Machine-learning estimates, not calculations

Calculations on a film of cubic Ni(100) on cubic ScSe(100) with estimated r2SCAN+rVV10 yield an ideal work of separation of 2.47 J/m2.
Calculations on a film of cubic LaMg(100) on tetragonal BaHBr(001) with estimated r2SCAN+rVV10 (remark: this method failed a lab check: work of separation) yield an ideal work of separation of 0.39 J/m2.
Calculations on a film of orthorhombic ScSi(010) on tetragonal PdHg(111) with estimated r2SCAN+rVV10 yield an ideal work of separation of 2.99 J/m2.
Calculations on a film of orthorhombic CuSe2(101) on orthorhombic V2B3(010) with estimated r2SCAN+rVV10 yield an ideal work of separation of 3.65 J/m2.
Calculations on a film of tetragonal FePt(001) on cubic K2Te(111) with estimated r2SCAN+rVV10 (remark: this method failed a lab check: work of separation) yield an ideal work of separation of 0.8 J/m2.
With estimated r2SCAN+rVV10, we obtain for Pnma PdSi(011) on Cmcm ScGe(111) an ideal work of separation of 2 J/m2.
With estimated r2SCAN+rVV10, we obtain for a film of hexagonal Zr(10-10) on TaN(11-20) (P-6m2) an ideal work of separation of 4.96 J/m2.
With estimated r2SCAN+rVV10, we obtain for a film of Pd(111) on TiSi-terminated Ti5Si3(0001) (remark: this method has passed no lab check, and failed one on pairs that react) an ideal work of separation of 4.61 J/m2.
Calculations on P-3m1 CaMg2As2(0001) on P-3m1 BaMg2As2(0001) with estimated r2SCAN+rVV10 yield an ideal work of separation of 1.61 J/m2.
Calculations on Fd-3m LuIr2(111) on R-3m Ge4As2Te7(0001) with estimated r2SCAN+rVV10 (remark: this method failed a lab check: work of separation) yield an ideal work of separation of 2.12 J/m2.
With estimated r2SCAN+rVV10, we obtain for a film of orthorhombic PtGe(001) on cubic ErSb(100) an ideal work of separation of 1.4 J/m2.
With estimated r2SCAN+rVV10, we obtain for a film of tetragonal RuO2(110) on cubic TaC(100) an ideal work of separation of 2.39 J/m2.
With estimated r2SCAN+rVV10, we obtain for a film of cubic SrTl(110) on tetragonal AgGaSe2(101) (remark: this method failed a lab check: work of separation) an ideal work of separation of 1.32 J/m2.
Calculations on a film of Zr(0001) on Ti2N(110) with estimated r2SCAN+rVV10 (remark: this method has passed no lab check, and failed one on pairs that react) yield an ideal work of separation of 3.52 J/m2.
With estimated r2SCAN+rVV10, we obtain for a film of cubic LaH2(110) on cubic LuN(100) (remark: this method failed a lab check: work of separation) an ideal work of separation of 1.07 J/m2.
With estimated r2SCAN+rVV10, we obtain for a film of orthorhombic ZrSi(001) on trigonal Ni2In3(0001) an ideal work of separation of 1.98 J/m2.
Calculations on Pnma PtGe(001) on Fm-3m Pd(111) with estimated r2SCAN+rVV10 yield an ideal work of separation of 3.2 J/m2.
Calculations on I4/mmm MoSi2(110) on R-3m RbLaO2(0001) with estimated r2SCAN+rVV10 (remark: this method failed a lab check: work of separation) yield an ideal work of separation of 0.47 J/m2.
Calculations on Pm-3m ErMg(110) on Fm-3m TaC(100) with estimated r2SCAN+rVV10 yield an ideal work of separation of 2.71 J/m2.
Calculations on a film of tetragonal LaOF(100) on rhombohedral CuCrO2(1-102) with estimated r2SCAN+rVV10 yield an ideal work of separation of 1.04 J/m2.
With estimated r2SCAN+rVV10, we obtain for a film of hexagonal Co(0001) on hexagonal BaAgP(11-20) (remark: this method failed a lab check: work of separation) an ideal work of separation of 2.16 J/m2.
Calculations on a film of cubic NbIr3(111) on tetragonal TiAl(110) with estimated r2SCAN+rVV10 yield an ideal work of separation of 4.67 J/m2.
Calculations on I4/mmm MoSi2(101) on P4/nmm Ta2Se(001) with estimated r2SCAN+rVV10 yield an ideal work of separation of 0.56 J/m2.
Calculations on a film of La(001) on WO2(111) with estimated r2SCAN+rVV10 (remark: this method has passed no lab check, and failed one on pairs that react) yield an ideal work of separation of 2.42 J/m2.
Calculations on Fm-3m YB12(100) on Pm-3m VIr3(100) with estimated r2SCAN+rVV10 yield an ideal work of separation of 6.45 J/m2.
Calculations on a film of cubic GaAs(110) on cubic Ca3BiN(110) with estimated r2SCAN+rVV10 yield an ideal work of separation of 0.8 J/m2.
With estimated r2SCAN+rVV10, we obtain for a film of orthorhombic Pd3S(111) on cubic Na(100) an ideal work of separation of 1.56 J/m2.
Calculations on a film of trigonal HfS2(0001) on orthorhombic AlInN2(010) [wurtzite (10-10)] with estimated r2SCAN+rVV10 yield an ideal work of separation of 0.53 J/m2.
Calculations on a film of cubic Nb(100) on cubic ErMg(100) with estimated r2SCAN+rVV10 yield an ideal work of separation of 2.86 J/m2.
With estimated r2SCAN+rVV10, we obtain for P4/nmm Ba2OTe(001) on P63mc ZnO(10-10) an ideal work of separation of 1.23 J/m2.
Calculations on a film of orthorhombic V2C(110) on trigonal GaAsO4(01-12) with estimated r2SCAN+rVV10 (remark: this method failed a lab check: work of separation) yield an ideal work of separation of 3.68 J/m2.
With estimated r2SCAN+rVV10, we obtain for a film of trigonal MgAl2C2(0001) on rhombohedral RbDyO2(0001) an ideal work of separation of 0.22 J/m2.